{"compound": "KGdP2O7·2H2O", "space_group": "P21/c", "method": "ML-r2SCAN meta-GGA", "distance to the next valence band [eV]": 0.001}